Estimates from a network trained on simulations for real and hypothetical materials:

| Crystal | Space group | System | Theory | Result |
|---|---|---|---|---|
| ScZr2N3F2 | No. 63 | (130) surface | ML-r²SCAN | E_vac − E_VBM 4.7 eV |
| Ca5Au2Bi | No. 140 | - | ML-r²SCAN | rigidity modulus 18 GPa |
| SrMnS2 | No. 62 | (210) surface | ML-r2SCAN+rVV10 | E_vac − E_VBM 4.7 eV |
| Ti4C3N | No. 166 | (10-14) surface | ML-r²SCAN | work function Φ 3.9 eV |